Estimates from a network trained on simulations for real and hypothetical materials.

Compound	Space group	Functional	Static dielectric constant ε$_0$
ScIn$_3$Bi$_2$Te$_3$Se$_6$	P-1, #2	ML-r2SCAN and r2SCAN+rVV10	29
Ra3La4Si2Te3As2O15	I41/amd	ML-r²SCAN	17